Rough figures, taken from calculations and perturbed at random

rhombohedral lanthanum aluminate, Pd_i migration, q=+2
functional: approximate HSE06
migration barrier (in all three dimensions): 3.69 eV

zinc blende gallium phosphide, Ti_i migration, q=+1, unpaired electrons: 3
functional: approximate HSE06
migration barrier (in all three dimensions): 2.61 eV

wurtzite gallium nitride [P63mc, no. 186], complex formed by a Be dopant on a Ga site and a Mn dopant on a Ga site
functional: approximate HSE06
binding energy (positive if they attract) (Be_Ga(-1) + Mn_Ga(+2) → Be_Ga–Mn_Ga(+1)): 1 eV

α-quartz silica, complex formed by a Sn dopant on a Si site and the H interstitial
functional: approximate HSE06
binding energy (positive if they attract) (between neutral defects): 2.15 eV

α-Al2O3 [R-3c], C on O's site next to interstitial H
functional: approximate HSE06
binding energy (positive if they attract) (Fermi level at mid-gap): 2.86 eV

SiC [F-43m], F migration by the interstitial mechanism, 3C, charge -1
functional: approximate r2SCAN
remark: At the lowest form or the saddle a carrier is only weakly bound, and spreads over much of the supercell; At the highest saddle the closed shell isn't the lowest electronic state
migration barrier (in all three dimensions): 2.92 eV

monoclinic hafnium oxide, complex formed by a C dopant on an O site and a N dopant on an O site
functional: approximate HSE06
remark: a level of C_O–N_O may be missing
transition level above valence band (+1/-3): 3.65 eV

MgO [Fm-3m], Sc on Mg's site next to a vacancy of Mg
functional: approximate HSE06
transition level below conduction band (+2/+1): 6.48 eV